Surrogate-model predictions

[ML-r²SCAN+rVV10] orthorhombic Sr2Ta2O7(010)/tetragonal AlInP2(112) [zincblende (110)]: W_sep = 1.09 J/m²
[ML-r²SCAN+rVV10] Pm-3m MgPd(100) on C2/m Al2O3(100) (remark: this method failed a lab check: work of separation): W_sep = 0.8 J/m²
[ML-r²SCAN+rVV10] AgMg(110) on top of ZrO2(100) (polar orthorhombic hafnia structure) (remark: this method failed a lab check: a work of adhesion's change between two substrates): W_sep = 1.03 J/m²
[ML-r²SCAN+rVV10] P213 PtAl(110) on Fm-3m KH(110) (remark: this method failed a lab check: work of separation): W_sep = 1.11 J/m²
[ML-r²SCAN+rVV10] monoclinic Ti8Se3(001)/antifluorite Na2O(110) (remark: this method failed a lab check: work of separation): W_sep = 1.73 J/m²
[ML-r²SCAN+rVV10] cubic Fe(110)/rhombohedral RbTbS2(10-14) (remark: this method failed a lab check: work of separation): W_sep = 1.57 J/m²
[ML-r²SCAN+rVV10] orthorhombic CoB(001)/cubic ZnTe(100) (remark: this method failed a lab check: work of separation): W_sep = 1.39 J/m²
[ML-r²SCAN+rVV10] tetragonal NbP(001)/cubic Ge(111) (remark: this method failed a lab check: work of separation): W_sep = 2.98 J/m²